According to ML-r2SCAN meta-GGA, tetragonal Hf$_3$Nb$_2$Rh$_2$ [I4/mmm, no. 139] has a plasma frequency of 4.49 eV.
According to ML-HSE06 hybrid DFT, a-Sc$_{0.59}$Ga$_{0.35}$Ta$_{0.06}$O$_x$ (remark: a learned potential made the glass) has a predicted gap with tail states of 4.86 eV.
At the ML-r²SCAN+rVV10 level, a-In$_{0.54}$Ga$_{0.32}$Hf$_{0.14}$O$_x$ (remark: a learned potential made the glass) shows a formation energy of -2.16 eV/atom.
According to ML-r²SCAN+U+rVV10, monoclinic Cd$_5$GeCl$_{12}$ [C2/m, no. 12] has an electron effective mass of 0.53 electron masses.
According to ML-HSE06 hybrid DFT, Si on Ga's site in Sr2GaNbO6 [I4/m] (remark: further charges may be stable) has a transition level above valence band (+1/0) of 4.30 eV.
At the ML-r²SCAN+rVV10 level, the (21-31) surface plane of trigonal CTe$_3$ [P-3m1, no. 164] shows a surface energy of 0.20 J/m².
At the ML-r2SCAN meta-GGA level, the IrGe/AlGaN$_2$(0001) metal-semiconductor junction shows an interface energy of 1.59 J/m².
At the ML-r²SCAN+rVV10 level, Ba4SbAsBr2 [P2/m] shows a hole mass of 1.48 m_e.
At the ML-r²SCAN+rVV10 level, bilayer Ta$_2$Br (remark: this method failed a lab check) shows a work of separation of 0.435 J/m².
At the ML-r2SCAN meta-GGA level, orthorhombic Ni$_7$Pt$_2$Ga$_2$ [Imm2, no. 44] shows a plasma frequency of 3.79 eV.
At the ML-r2SCAN meta-GGA level, N in the Al matrix (T = 850 K) shows a free energy of segregation to grain boundaries of -0.32 eV.
At the ML-HSE06 + spin-orbit coupling level, the junction between Al$_{0.25}$Ga$_{0.75}$As$_{0.25}$Sb$_{0.75}$ and In$_{0.4375}$Al$_{0.5625}$As$_{0.375}$Sb$_{0.625}$ (substrate: GaSb(001)) (remark: this method failed a lab check) shows a hole barrier from the first layer into the second of 0.25 eV.